Estimated by a model fitted to DFT

compound, symmetry, system, functional, result
zinc-blende SiGe, F-43m, "interstitial F next to interstitial O, an ordered alloy", estimated HSE06, "pairing energy (neutral defects, > 0 is attractive) 0.48 eV"
diamond cubic elemental silicon, Fd-3m, substitutional Au impurity adjacent to a substitutional Al impurity (Au_Si–Al_Si), estimated HSE06, "pairing energy (p-type limit, E_F = E_v, > 0 is attractive) 1.27 eV"
α-aluminum(III) oxide, -, missing O atom adjacent to Br replacing O (v_O–Br_O), surrogate HSE06, "pairing energy ((Br_O–v_O)⁰ from Br_O⁰ + v_O⁰, > 0 is attractive) 1.82 eV"
zinc-blende ZnS, F-43m, Li interstitial adjacent to Sn replacing Zn (Li_i–Sn_Zn), ML-estimated HSE06, "pairing energy ((Sn_Zn–Li_i)⁻ from Sn_Zn⁰ + Li_i⁻, > 0 is attractive) 1.11 eV"